formula; space group; functional; predicted band-gap energy [eV]
cubic Cr1 Cs7 Fe7 Fr1 O16; Fd-3m; ML-r2SCAN+U; 2.53
tetragonal As10 Na6 Ni3 Ta3 Zn4; P-4m2; ML-r2SCAN+rVV10; 0.00
Sc6Ni5Cd; Cmmm; ML-r2SCAN meta-GGA; 0.00
Na3Ti(NO3)F6; P63/mmc; ML-r2SCAN+rVV10; 3.64
orthorhombic Mg15 N32 Ti16 W1; Pmm2; ML-r2SCAN meta-GGA; 0.00
rhombohedral Ge2 Ni3 Te2; R-3m; ML-r2SCANh; 0.00
EuIr4B4; P42/n; ML-r2SCAN meta-GGA; 0.00
trigonal Cl3 Cu3 H6 O6 Y1; P-3m1; ML-r2SCAN+rVV10; 1.33
tetragonal As2 Hf1 Zr2; P4/mbm; ML-r2SCAN meta-GGA; 0.00
Pb2MgO6; P42/mnm; ML-r2SCAN+U; 0.08
orthorhombic Fe2 Sr2 Zn1; Amm2; ML-r2SCAN meta-GGA; 0.00
tetragonal Ba9 Co2 Fe1 O15; P-4m2; ML-r2SCAN+U; 0.43